Estimates, from a fitted model

# ML-estimated energy of formation [eV/atom]; ML-estimated volume per atom [Å³]; ML-estimated total thermal conductivity [W m⁻¹ K⁻¹]
Mn7O16 = -1.68 10.31 11.7
Cs4CdBr6 = -1.86 40.3 0.391
TiCu2 = -0.11 13.34 31.3
Rb2NaGaCl6 = -1.98 26.6 0.94
LaGe3 = -0.58 21.6 18.0
KFe(WO4)2 = -2.12 16.25 2.60
Rb2NaLaMgCl8 = -2.40 28.3 0.66
MgGa2Fe = -0.19 15.59 12.1
TiCo2Pt [Fm-3m] = -0.49 12.88 36.4
RbZnCl3 = -1.84 28.2 0.72
HfAl2.03Zn0.97 = -0.44 16.69 63
europium oxyfluoride = -3.81 13.79 4.62
GeSn6S8 = -0.45 25.4 0.83
GeAg5 = 0.03 16.95 46.8
SeSi = -0.43 24.2 7.0
Co2AlGe = -0.43 11.76 30.7